Properties predicted by machine learning for known or invented materials (not calculations).

We ran ML-r²SCAN+rVV10 on Ge3TeS2 (space group P3m1) (at 300 K) and found that its lattice component of thermal diffusivity is 1.07 mm²/s.